## P1 Te2 Y4 (C2/m, No. 12)
ML-r²SCAN results
ε″ (interband, 1.25 eV): 12.8